Rough figures, taken from calculations and perturbed at random.

The value we adopt for the approximate HSE06 ΔE_seg (Si0.75Ge0.25 bulk → interface) of Te substituting for Ge or Si at the Si/Si0.75Ge0.25(001) interface (1.66 x 10^14 cm^-2) (remark: the alloy is an ordered stand-in) is about -0.13 eV.
Approximate HSE06 puts the barrier height for holes going from Ge to Si for the interface of germanium grown on (110) silicon at 0.9 eV.
Within the approximate r2SCAN approximation, the lowest energy found at a separation of 4.01 Å relative to the nearest-neighbor pair (charge state 0) for a bismuth–indium defect pair (Bi_Ge–In_Ge) in diamond-cubic Ge (#227) takes the value 0.16 eV.
Checked the approximate r2SCAN E_a for diffusion for diffusion of the Zn_Co-V_Co complex in hcp Co (#194) and got about 2.4 eV.
[approximate r2SCAN] The lowest energy found at a separation of 4.65 Å relative to the nearest-neighbor pair (charge state 0) for a phosphorus–yttrium defect pair (P_Si–Y_Hf) in hafnon (HfSiO4) is 0.4 eV.
Note on a Σ27(115) grain boundary in Cu with S in hole 1 and S for its roomy atom, in a 2-fold cell: ΔE_seg per defect with approximate r2SCAN is -0.65 eV.
For reference, the approximate HSE06 metastable (-/2-) defect level below the bottom of the conduction band for a vacancy of Ga next to a vacancy of Sb in zinc-blende GaSb (F-43m) is about 0.35 eV.
The approximate r2SCAN result for the energy at the Si site in bulk Si0.75Ge0.25 relative to the main interface site of Zn in place of Ge or Si at the interface of Si on Si0.75Ge0.25(001) (1.66×10¹⁴ per cm²) (remark: the alloy is an ordered stand-in) is 0.02 eV.
Entry for diffusion of the Al_Ta-V_Ta complex in bcc Ta (#229): approximate r2SCAN binding energy between a solute atom and a vacancy (positive if favourable) = about 0.40 eV.
In approximate r2SCAN, the metastable (+/0) defect level above the top of the valence band associated with a silicon–silicon defect pair (Si_Y–Si_Y) in bixbyite Y2O3 (remark: the host may rearrange around Si_Y–Si_Y(0)) is 3.13 eV.
The approximate r2SCAN migration energy barrier along the [0 0 1] direction for gallium interstitial migration in β-Si3N4 (#176, q=+1) is 0.7 eV.
